Surrogate-model predictions for materials that may not exist:

We ran ML-PBEsol+U on TlTeO4 (P2_1/c, #14) and found that its below-gap reflectance is 0.16.

We ran ML-r²SCAN on Hf9Mo4Pt (P6_3/mmc, #194) and found that its D(EF) is 0.8 per eV per atom.

When Ba4CdTa3O12 (Im-3m, #229) is calculated with ML-r²SCAN, the intensity reflection coefficient at 633 nm is 9 %.

We ran ML-r²SCAN on KMnIrAs2 (I-4m2) and found that its estimated energy gap including spin-orbit interaction is 0.0 eV.

When Mn3NbFe2Co11Ni (R-3m, #166) is calculated with ML-r²SCAN, the VLT (10 nm film) is 19 %.

When Sr3SeO6 (P2_1/c, #14) is calculated with ML-r2SCAN shifted to the HSE06 gap, the lowest photon energy with direct absorption coefficient α_dir ≥ 10 μm⁻¹ is 5.6 eV.

When SrNi2In (R-3m) is calculated with ML-r²SCAN, the C33 is 83 GPa.

We ran ML-r²SCAN on NdCoCuNi2PO5 (Cm, #8) and found that its lowest plasma frequency ωp is 0.3 eV.